ML-r²SCAN+rVV10 predicts that amorphous Ti84Ge11Mo5 oxide (remark: a learned potential made the glass) has an E_form of -3.06 eV per atom.
ML-r²SCAN+rVV10 predicts that amorphous C70W19Co11 at 2.388 g/cm³ (remark: a learned potential made the glass) has an E_form of 0.49 eV per atom.
ML-DFT-r2SCAN gives amorphous Fe–Co–Ta–B (30 at.% Fe, 28 at.% Co, 6 at.% Ta and 36 at.% B) (remark: a learned potential made the glass) an E_form of -0.07 eV per atom.
ML-r²SCAN+rVV10 gives amorphous GaGeWInOx (Ga:Ge:W:In = 54:30:11:5) (remark: a learned potential made the glass) an E_form of -1.92 eV per atom.
ML-DFT-r2SCAN gives amorphous Co–Mo–B (68 at.% Co, 11 at.% Mo and 21 at.% B) (remark: a learned potential made the glass) an E_form of 0.06 eV per atom.
ML-r²SCAN+rVV10 predicts that amorphous Ag–Te–S (22 at.% Ag, 59 at.% Te and 19 at.% S) (remark: a learned potential made the glass) has an E_form of 0.07 eV per atom.
ML-r²SCAN+rVV10 predicts that amorphous TiPbOx (Ti:Pb = 72:28) (remark: a learned potential made the glass) has an E_form of -2.91 eV per atom.
ML-r²SCAN+rVV10 gives amorphous Ge9P5S60Te26 (remark: a learned potential made the glass) an E_form of -0.02 eV per atom.
ML-r²SCAN+rVV10 predicts that amorphous tellurium titanium oxide (Ti/(Te+Ti) = 0.46) (remark: a learned potential made the glass) has an E_form of -2.08 eV per atom.
ML-DFT-r2SCAN predicts that amorphous Zr65P26B9 (remark: a learned potential made the glass) has an E_form of -0.79 eV per atom.
ML-r²SCAN+rVV10 predicts that amorphous Hf59Mg21Sr13La7 oxide (remark: a learned potential made the glass) has an E_form of -3.56 eV per atom.
ML-r²SCAN+rVV10 predicts that amorphous TaSiHfOx (Ta:Si:Hf = 63:22:15) (remark: a learned potential made the glass) has an E_form of -3.10 eV per atom.